# Estimates from a network trained on simulations for real and hypothetical materials (not simulated directly)

amorphous Ga40Sb60 | ML-r2SCAN+D3 (remark: a learned potential made the glass) | predicted gap without tail states 1.24 eV
LiAl4Cu3Pd12Pt3 (P2/m, monoclinic) | ML-r2SCAN | predicted band gap 0.00 eV
monoclinic tungsten trioxide-type WO3(010)/NiAl(110) interface | ML-r2SCAN+rVV10 with HSE06 band edges | electron barrier -0.10 eV
In0.25Al0.75As0.3125P0.6875/In0.5Al0.5As0.375P0.625, (110) orientation, at the in-plane lattice constant of GaAs | ML-HSE06 + SOC (remark: this method failed a lab check) | electron barrier from the first layer into the second 0.05 eV
Cs2CdTiO4 (Pca21) | ML-r2SCAN (remark: without LO-TO splitting) | highest zone-center phonon frequency 796 cm-1
CuAsS (P213, cubic), neutral As vacancy, As-rich | ML-r2SCAN | formation energy 1.18 eV
SiAs2Se5 (P21/c, monoclinic) | ML-r2SCANh | electronic permittivity 6.31
amorphous Mg95Y5 oxide | ML-r2SCAN with HSE06's shift (remark: a learned potential made the glass; this method failed a lab check) | predicted Tauc gap 4.26 eV